A fitted model's guesses.

We ran ML-r2SCAN+U on SrMgOTe (space group P63mc) (remark: without LO-TO splitting) and found that its highest zone-center phonon is 590 cm⁻¹.
We ran ML-r2SCAN on a learned potential's paths on Pd vacancy migration in MnPdAu (space group Cm) (path: the easiest) and found that its migration barrier is 1.08 eV.
When the (100) surface of Li3Ni21Pt5 (space group Fdd2) is calculated with ML-r²SCAN, the surface energy is 1.93 J/m².
When Ni_{Ta} in BaTaF7 (space group Pa-3) is calculated with ML-HSE (remark: further charges may be stable), the transition level above valence band (+1/0) is 1.28 eV.
We ran ML-HSE06 on a learned potential's paths on Cs migration by the interstitial mechanism in CsK2SiF7 (space group P4/mbm) (charge: 2, path: the easiest) and found that its migration barrier is 0.26 eV.
When crystalline Ni3Ag/a-Al2O3, interfacial oxygen 2 nm⁻² is calculated with ML-r²SCAN (remark: a learned potential made the glass), the unrelaxed work of separation is 1.53 J/m².
We ran ML-r²SCAN on C49-TiSi2 on ZnSe(001) and found that its interface energy is 0.46 J/m².
When the Dy(10-11) (P63/mmc)/LuNbO4(010) (C2/c) interface is calculated with ML-r2SCAN+rVV10 with HSE06 band edges (remark: this method failed a lab check; 4f levels left out), the electron barrier is 0.60 eV.
We ran ML-HSE on ordered Hf1.5Ti1.5CoS6 (space group R-3) and found that its predicted band gap is 0.13 eV.
We ran an ML model of a learned potential on non-crystalline Al0.57Si0.37Ti0.06O1.71 and found that its density is 2.61 g/cm³.
When Ta3Ag/a-HfO2, interfacial oxygen 4.5 nm⁻² is calculated with ML-r²SCAN (remark: a learned potential made the glass), the unrelaxed work of separation is 3.01 J/m².
When AgBi5Se8 (space group F-43m) is calculated with ML-r2SCAN+rVV10, the bulk modulus is 48.7 GPa.
When V_{Fe}[0] in SrFeO3 (space group P-1) (Fe-rich) is calculated with ML-r²SCAN, the formation energy is 6.19 eV.
When Sr2Tc2As2F23 (space group I4/mcm) is calculated with ML-HSE, the predicted band gap is 3.43 eV.
We ran ML-r2SCAN+rVV10 on TlAgZn2O4 (space group R-3m) and found that its bulk modulus is 139 GPa.
When C12H11NSe2As2 (space group P-1) is calculated with ML-r2SCAN+rVV10, the hole mass is 5.5 m_e.